HfSiS–MoSe2 monolayer interface by ML-r2SCAN+rVV10 → unrelaxed work of adhesion 0.30 J/m^2
Cu3Au(111)–SnO monolayer interface by ML-r2SCAN+rVV10 → unrelaxed work of adhesion 1.19 J/m^2
Re(10-10)–Sb2Te3 monolayer interface by ML-r2SCAN+rVV10 → unrelaxed work of adhesion 3.46 J/m^2
Sb(01-12)–Bi2Se3 monolayer interface by ML-r2SCAN+rVV10 → unrelaxed work of adhesion 0.34 J/m^2